Rough figures, taken from calculations and perturbed at random

[approximate HSE] tetragonal GeO2, N–N complex (N_O–N_O): binding energy E_b for (N_O-N_O)^{••} from N_O^{×} + N_O^{••} (energy cost of separating the pair) = 2.73 eV
[approximate HSE] wurtzite AlN (P63mc), Ga on Al's site next to S on N's site: binding energy E_b for Fermi level at the conduction band minimum (energy cost of separating the pair) = 0.46 eV
[approximate HSE] low quartz (SiO2), P–Zr complex (P_Si–Zr_Si): binding energy E_b for neutral pair from neutral constituents (energy cost of separating the pair) = 0.05 eV
[approximate HSE] diamond cubic Si, Au–F complex (Au_Si–F_i): (-/0) charge transition level above the VBM = 1.08 eV
[approximate HSE] MgO (Fm-3m), Sc–Ti complex (Sc_Mg–Ti_Mg): binding energy E_b for (Sc_Mg-Ti_Mg)^{•••} from Sc_Mg^{•} + Ti_Mg^{••} (energy cost of separating the pair) = -0.42 eV
[approximate r²SCAN] zinc blende ZnTe, Au diffusing interstitially, 1- charge state: three-dimensional migration energy = 0.22 eV
[approximate HSE] sapphire (Al2O3), N–Zn complex (N_O–Zn_Al) (remark: N_O–Zn_Al(+4) may not be converged): binding energy E_b for (N_O-Zn_Al)^{••••} from N_O^{•••} + Zn_Al^{•} (energy cost of separating the pair) = 1.92 eV
[approximate HSE] ordered Hf0.5Zr0.5O2 (Pc), Sc–vacancy complex (Sc_Hf–V_O), ordered alloy: (+/2+) charge transition level below the CBM = 5.3 eV
[approximate HSE] hexagonal BN, N–vacancy complex (N_B–V_B) (remark: v_B can rearrange into a lower defect): binding energy E_b for neutral pair from neutral constituents (energy cost of separating the pair) = 2.57 eV
[approximate HSE] cubic GaAs, Be–Li complex (Be_Ga–Li_i): binding energy E_b for Fermi level at the valence band maximum (energy cost of separating the pair) = 0.51 eV
[approximate HSE] 4H-SiC, C–C complex (C_i–C_i): (+/2+) charge transition level above the VBM = 0.3 eV
[approximate HSE] hexagonal La2O3 (P-3m1), Hf-on-La substitution: (-/+) charge transition level above the VBM = 4.09 eV
[approximate HSE] wurtzite GaN, As–Li complex (As_N–Li_i): binding energy E_b for (As_N-Li_i)^{••} from As_N^{•} + Li_i^{•} (energy cost of separating the pair) = -0.13 eV
[approximate r²SCAN] InGaAs2 (P-4m2), Ca migration by the interstitial mechanism, ordered zinc-blende, charge +2: barrier to migration along the (0 0 1) plane = 0.7 eV
[approximate r²SCAN] bulk 2H-WS2, Au diffusing interstitially, 1+ charge state (remark: r2SCAN's barrier changed by -0.10 eV from the smaller supercell to the larger, so it may not be converged in the cell's size): barrier to migration along the (0 0 1) plane = 0.68 eV
[approximate HSE] monoclinic HfO2 (P2_1/c), Sn–Y complex (Sn_Hf–Y_Hf): binding energy E_b for (Sn_Hf-Y_Hf)′ from Sn_Hf^{×} + Y_Hf′ (energy cost of separating the pair) = 0.19 eV
[approximate r²SCAN] zircon-type ZrSiO4, Pd diffusing interstitially, 2+ charge state: migration barrier E_m in the [0 0 1] direction = 1.29 eV
[approximate HSE] zinc-blende ZnSe (F-43m), Al on Zn's site next to Al on Zn's site: binding energy E_b for neutral pair from neutral constituents (energy cost of separating the pair) = -0.57 eV
[approximate r²SCAN] Ti (P63/mmc), W migration by the vacancy mechanism, hcp, on Ti's site, paired with a vacancy of Ti: barrier to migration along the (0 0 1) plane = 0.08 eV
[approximate r²SCAN] wurtzite BeO, H diffusing interstitially, 1- charge state: barrier to migration along the (0 0 1) plane = 1.37 eV
[approximate HSE] zinc blende BAs, Mg diffusing interstitially, 2+ charge state: three-dimensional migration energy = 2.25 eV
[approximate HSE] 2H-MoS2, molybdenum divacancy (V_Mo–V_Mo) (remark: v_Mo–v_Mo(-1) can rearrange into a lower defect; v_Mo–v_Mo can rearrange into a lower defect; the host may rearrange around v_Mo–v_Mo(-1)): (-/0) charge transition level above the VBM = 0.23 eV
[approximate HSE] β-Ga2O3 (C2/m), Fe–Sn complex (Fe_Ga–Sn_Ga): binding energy E_b for (Fe_Ga-Sn_Ga)^{•} from Fe_Ga^{×} + Sn_Ga^{•} (energy cost of separating the pair) = -0.13 eV
[approximate HSE] alpha-SnO (P4/nmm), In–vacancy complex (In_Sn–V_O): (-/+) charge transition level above the VBM = 0.63 eV
[approximate HSE] rhombohedral LaAlO3, N–H complex (N_O–H_i) (remark: the host may rearrange around N_O–H_i(+2)): binding energy E_b for (N_O-H_i)^{••} from N_O^{•} + H_i^{•} (energy cost of separating the pair) = 0.45 eV
[approximate HSE] Si2N2O (Cmc21), Al on Si's site next to B on Si's site: binding energy E_b for (Al_Si-B_Si)′′ from Al_Si′ + B_Si′ (energy cost of separating the pair) = -0.75 eV
[approximate r²SCAN] bixbyite In2O3, Ta diffusing interstitially, 5+ charge state (remark: In r2SCAN a form with the displaced host atom further from the guest, or the host further rearranged, lies up to 1.2 eV below the lowest compact form): three-dimensional migration energy = 1.81 eV
[approximate HSE] tetragonal rutile SnO2, Al–Ta complex (Al_Sn–Ta_Sn): binding energy E_b for (Al_Sn-Ta_Sn)^{×} from Al_Sn′ + Ta_Sn^{•} (energy cost of separating the pair) = 0.49 eV
[approximate HSE] monoclinic ZrO2 (P2_1/c), C–H complex (C_O–H_i): (3-/-) charge transition level above the VBM = 4.78 eV
[approximate HSE] C (Fd-3m), O on C's site next to a vacancy of C: (0/+) charge transition level above the VBM = 1.35 eV
[approximate HSE] bixbyite Y2O3, Ti–vacancy pair moving on the Y sublattice, 2- charge state: three-dimensional migration energy = 2.78 eV
[approximate HSE] InGaZnO4 (P2/m), Li–Zn complex (Li_Zn–Zn_Ga), ordered alloy: binding energy E_b for (Li_Zn-Zn_Ga)^{•} from Li_Zn^{•} + Zn_Ga^{×} (energy cost of separating the pair) = -0.13 eV